Estimated by a model fitted to DFT

Calculations on a chromium interstitial adjacent to a native gallium interstitial in zinc-blende GaP with estimated HSE06 yield an E_bind (Cr_i[0] + Ga_i[−1] ⇌ (Cr_i–Ga_i)[−1], positive means attraction) of 1.21 eV.
With ML-estimated HSE06, we obtain for an iron substitutional on titanium adjacent to a tantalum substitutional on titanium in tetragonal SrTiO3 (I4/mcm) an E_bind (Fe_Ti[0] + Ta_Ti[+1] ⇌ (Fe_Ti–Ta_Ti)[+1], positive means attraction) of 0.01 eV.
With ML-estimated HSE06, we obtain for a native arsenic interstitial adjacent to a chromium interstitial in CuAu-I ordered InGaAs2 (P-4m2) (an ordered alloy) (remark: shallow levels aren't counted) an E(+1/0) - E_VBM of 0.53 eV.
Calculations on tantalum interstitial migration in diamond-cubic Si (charge state +2) with estimated HSE06 yield a migration barrier of 2.38 eV.
Calculations on beryllium interstitial migration in zinc-blende BAs (charge state +2) with ML-r2SCAN yield a migration barrier of 1.32 eV.
With estimated HSE06, we obtain for C on Si's site next to interstitial Co in 3C-SiC (F-43m) an E_bind (EF at midgap, positive means attraction) of 0.8 eV.
Calculations on oxygen-vacancy-assisted migration of oxygen-site nitrogen in polar orthorhombic HfO2 (charge state -1) with ML-predicted HSE06 yield a migration barrier of 2.89 eV.
Calculations on an arsenic substitutional on sulfur adjacent to a titanium substitutional on molybdenum in 2H-MoS2 (P63/mmc) with ML-predicted HSE06 yield an E_bind (EF at midgap, positive means attraction) of -0.14 eV.
Calculations on a barium substitutional on gallium adjacent to an yttrium substitutional on gallium in wurtzite GaN with estimated HSE06 (remark: shallow levels aren't counted) yield an E(0/−1) - E_VBM of 1.06 eV.
Calculations on a strontium substitutional on tin adjacent to a zinc substitutional on tin in rutile SnO2 with ML-estimated HSE06 (remark: shallow levels aren't counted) yield an E(+1/0) - E_VBM of 0.37 eV.
With surrogate HSE06, we obtain for a gallium substitutional on aluminum adjacent to a lanthanum substitutional on aluminum in corundum (Al2O3) (remark: shallow levels aren't counted) an E(0/−2) - E_VBM of 7.32 eV.
Calculations on a tungsten substitutional on aluminum adjacent to a zinc substitutional on lanthanum in rhombohedral LaAlO3 with surrogate HSE06 yield an E_bind (W_Al[0] + Zn_La[−3] ⇌ (W_Al–Zn_La)[−3], positive means attraction) of 0.68 eV.